# Neural-network predictions for real and hypothetical materials

Compound & Space group & Functional & Mean electron mass [m_e] \\
\hline
tetragonal Hf2FePtBi2 & I-42d & ML-r²SCAN+rVV10 & 0.195 \\
monoclinic SiMg(TeO3)2 & C2/c & ML-r²SCAN & 1.16 \\
triclinic Na3Li(C2O4)2 & P1 & ML-r²SCAN & 5.7 \\
Cs8Rb2Hf5O2F30 & P-1 & ML-r²SCAN+rVV10 & 28 \\